CaRuRhB$_2$ [I-4m2]
functional: ML-DFT-r2SCAN
plasma frequency: 3.85 eV

orthorhombic YGe(001) on a cubic CdS(110) substrate
functional: ML-r2SCAN+rVV10 with HSE06 band edges
remark: this method failed a lab check
electron barrier: 0.04 eV

BaZnVF$_6$ [P-31c]
functional: ML-r2SCAN+U
electron effective mass: 0.55 electron masses

LaS on AlGaN2(0001)
functional: ML-r2SCAN with HSE06 band edges
remark: this method failed a lab check
electron barrier: 0.59 eV

Li$_2$Y$_6$Se$_6$O$_9$ [Cmmm]
functional: ML-r2SCAN+rVV10
hole mass: 0.59 m_e

ScRh$_4$Ga$_3$ [R-3m], (10-11) surface
functional: ML-DFT-r2SCAN
work function: 4.15 eV

Ti5HgSe8 [P-6m2]
functional: ML-DFT-r2SCAN
plasma energy in r2SCAN: 1.66 eV

Ta3MoN4 [P63/mmc], (10-12) surface
functional: ML-DFT-r2SCAN
work function: 4.16 eV